Approximate values: calculated results with some random noise added.

For Hf2Sc2O7 on a ML tungsten disulfide substrate (remark: a learned potential made the glass; this method failed its lab check), the approximate r2SCAN with hybrid band edges VBO (barrier for holes from WS2 into Hf2Sc2O7) is about 2.11 eV.
Approximate r2SCAN with HSE06 band edges Φ_Bp for the ZrCu5/aluminum phosphide (001) interface (remark: this method failed its lab check): 2.02 eV.
When the TaPd2/beryllium telluride (001) interface (remark: this method failed its lab check) is treated with approximate r2SCAN with HSE06 band edges, the Φ_Bp is about 0.6 eV.
Density functional theory with approximate r2SCAN with HSE06 band edges puts the Φ_Bp for the PdGa5/aluminum nitride (10-10) interface (remark: this method failed its lab check) at 3.01 eV.
With exchange and correlation described by approximate r2SCAN with HSE06 band edges, the Φ_Bp for the largely disordered Al3Nb/zirconia interface, interfacial oxygen 7 nm⁻² (remark: a learned potential made the glass; doubtful) is about 4.07 eV.
When calcium fluoride (111) (Fm-3m) covered by cobalt monogermanide (001) (C2/m) (remark: this method failed a lab check: a barrier's change between two metals on one substrate) is treated with approximate r2SCAN+rVV10 with HSE06 band edges, the Φ_Bp is 5.79 eV.
In the approximate r2SCAN+rVV10 with HSE06 band edges description of monolayer SnSe on Nb(110) (remark: the sheet didn't stay whole; this method failed a lab check: a barrier's change between two contacts, against spectra), the Φ_Bp is 0.6 eV.
The Φ_Bp that approximate r2SCAN with HSE06 band edges assigns to crystalline TiWN2 on amorphous Al2O3 with 7 O/nm² between them (remark: a learned potential made the glass; doubtful) is 2.90 eV.
For a system consisting of rubidium hexachlorostannate (110) (Fm-3m) covered by nickel disilicide (111) (Fm-3m) (remark: this method failed a lab check: a barrier's change between two metals on one substrate), the approximate r2SCAN+rVV10 with HSE06 band edges Φ_Bp is 3.68 eV.
Next is monolayer WSi2N4 on Cr(110) (remark: this method failed a lab check: a barrier's change between two contacts, against spectra), where approximate r2SCAN+rVV10 with HSE06 band edges puts the Φ_Bp at about 1.82 eV.
With approximate r2SCAN+rVV10 with HSE06 band edges, the Φ_Bp for monolayer InSe on TiN(110) (remark: the sheet didn't stay whole; this method failed a lab check: a barrier's change between two contacts, against spectra) is 1.93 eV.
If you need the Φ_Bp for germanium telluride (100) (Fm-3m) covered by lanthanum monotelluride (100) (Fm-3m) (remark: this method failed a lab check: a barrier's change between two metals on one substrate), approximate r2SCAN+rVV10 with HSE06 band edges gives 0.6 eV.
Turning to the thulium/InGaP2(110) interface (remark: this method failed a lab check: a barrier's change between two contacts on one III–V crystal; this method failed a lab check: a barrier's change between two nitrides or other such compounds on Si or Ge; 4f levels left out), the approximate r2SCAN with HSE06 band edges Φ_Bp amounts to about 1.36 eV.
Our approximate r2SCAN with HSE06 band edges estimate of the Φ_Bp for the Y2In/AlGaN2(000-1) interface (remark: this method failed its lab check) is about 1.66 eV.
With approximate r2SCAN with HSE06 band edges, the Φ_Bp for In on 3C-SiC(110) (remark: this method failed its lab check) is 1.13 eV.
[approximate r2SCAN with HSE06 band edges] The Φ_Bp for the aluminum/gallium arsenide (100) interface (remark: this method failed a lab check: a barrier's change between two contacts on one III–V crystal; this method failed a lab check: a barrier's change between two nitrides or other such compounds on Si or Ge) is 0.23 eV.
What does approximate r2SCAN+rVV10 with HSE06 band edges give for the Φ_Bp of indium arsenide (110) (F-43m) covered by neodymium antimonide (100) (Fm-3m) (remark: this method failed a lab check: a barrier's change between two metals on one substrate; 4f levels left out)? about 0.78 eV.
Question: For the IrGe/InAlAs2(001) interface (remark: this method failed a lab check: a barrier's change between two contacts on one III–V crystal; this method failed a lab check: a barrier's change between two nitrides or other such compounds on Si or Ge), what is the Φ_Bp in approximate r2SCAN with HSE06 band edges? Answer: 0.38 eV.
